crystal & symmetry & system & theory & result \\
\hline
LiCdIn3Sb2Te3 & P21 & - & ML-r2SCANh & estimated Eg 1.4 eV \\
ZnMgSe2 & R3m & (11-20) surface & ML-r2SCAN meta-GGA & IP 6.2 eV \\
CuC6O3TiH2Cl2 & P-1 & Cu vacancy diffusion, ion charge: 1, path: the easiest & ML-HSE06 on a learned potential's paths & E_mig 1.1 eV \\
Ac2Ge2O7 & P-1 & - & ML-r2SCAN meta-GGA & effective hole mass 10 m₀ \\